Calculated results with some random noise added

With approximate DFT (r2SCAN), we obtain for diffusion of cobalt-site platinum via cobalt vacancies in fluorite-type CoSi₂ an E_m (3D) of 2.58 eV.
Calculations on a nitrogen atom occupying a carbon lattice site next to a boron atom occupying a carbon lattice site in 3C-CSi [No. 216] with approximate hybrid DFT (HSE06) yield a binding energy of the complex for (B_{C}-N_{C})× from B_{C}′ + N_{C}• (> 0 is attractive) of 0.26 eV.
With approximate hybrid DFT (HSE06), we obtain for a fluorine atom occupying an oxygen lattice site next to an aluminum atom occupying an yttrium lattice site in cubic O₃Y₂ [No. 206] a binding energy of the complex for Fermi energy at the conduction band edge (> 0 is attractive) of 0.44 eV.
With approximate hybrid DFT (HSE06), we obtain for Be on B's site next to Mg on B's site in h-BN [P63/mmc] (remark: Be_B–Mg_B(-2) has rearranged away from the named sites) a binding energy of the complex for (Be_{B}-Mg_{B})′′ from Be_{B}′ + Mg_{B}′ (> 0 is attractive) of -0.54 eV.
Calculations on a vacancy of O next to a vacancy of O in ZrSiO4 [I41/amd] with approximate hybrid DFT (HSE06) yield a (3−/2−) triple acceptor level below the conduction band of 0.72 eV.
Calculations on a zinc-on-gallium antisite defect next to a tin atom occupying a gallium lattice site in monoclinic GaInO₄Zn [No. 10] (ordered alloy) with approximate hybrid DFT (HSE06) yield a binding energy of the complex for Fermi energy at mid-gap (> 0 is attractive) of 0.64 eV.
Calculations on C on Ga's site next to Cd on Ga's site in wurtzite GaN [P63mc] with approximate hybrid DFT (HSE06) yield a binding energy of the complex for (C_{Ga}-Cd_{Ga})× from C_{Ga}• + Cd_{Ga}′ (> 0 is attractive) of 1.22 eV.
Calculations on an oxygen vacancy defect next to a magnesium atom occupying a scandium lattice site in cubic O₃Sc₂ with approximate hybrid DFT (HSE06) yield a (−/0) acceptor level below the conduction band of 0.96 eV.